Task: estimate the ML-DFT (r2SCAN) result for NaLiGe4O9 in Pca21 (remark: without LO-TO splitting).
Answer: highest phonon wavenumber at q = 0 (without LO–TO splitting) 940 cm⁻¹

Q: What does ML-DFT (r2SCAN) give for MoRhAu₆ in C2/m?
A: The ħω_p is 3.59 eV.